Output of a DFT surrogate for materials that may not exist (not simulated directly).

Task: estimate the ML-HSE06 result for CsUTiTe5 (Pmma).
Answer: predicted VBM–CBM gap 0.00 eV

Task: estimate the ML-HSE06 result for monoclinic Zr5H5ClCuI2O3 (C2/c).
Answer: predicted VBM–CBM gap 0.04 eV

Task: estimate the ML-HSE06 result for cubic Cs4(O2)6Br (Im-3).
Answer: predicted VBM–CBM gap 1.36 eV

Q: What does ML-HSE06 give for triclinic C18H13N3O3 (P-1)?
A: The predicted VBM–CBM gap is 2.88 eV.

Q: What does ML-HSE06 give for Ag2ZnCoF6 (Ama2)?
A: The predicted VBM–CBM gap is 2.88 eV.

Q: What does ML-HSE06 give for Ni4As (P31m)?
A: The predicted VBM–CBM gap is 0.00 eV.

Task: estimate the ML-HSE06 result for orthorhombic CsZnScTe3 (Cmcm).
Answer: predicted VBM–CBM gap 1.66 eV

Task: estimate the ML-HSEsol result for monoclinic Be5O2(AsO4)2 (P2_1).
Answer: predicted VBM–CBM gap 6.07 eV

Task: estimate the ML-HSE06 result for N6H11Cl3O2 (P21).
Answer: predicted VBM–CBM gap 5.73 eV

Q: What does ML-HSE06 give for triclinic AgGa24Cd7N32 (P1)?
A: The predicted VBM–CBM gap is 1.03 eV.

Q: What does ML-HSE06 give for trigonal Ba3Ta8Nb4Pd9O42 (P-3m1)?
A: The predicted VBM–CBM gap is 2.12 eV.

Q: What does ML-HSE06 give for trigonal Mn2Ga2FeCo10S20 (P-3)?
A: The predicted VBM–CBM gap is 0.62 eV.

Task: estimate the ML-HSE06 result for trigonal Rh3SBr7 (P3m1).
Answer: predicted VBM–CBM gap 2.21 eV

Task: estimate the ML-HSE06 result for monoclinic C10H12Sr2O2Se (P2_1/m).
Answer: predicted VBM–CBM gap 4.16 eV

Task: estimate the ML-HSE06 result for CsK2Ge2Cl7 (C2/m).
Answer: predicted VBM–CBM gap 2.51 eV

Q: What does ML-HSE06 give for trigonal Y3Al5TiO14 (P321)?
A: The predicted VBM–CBM gap is 5.24 eV.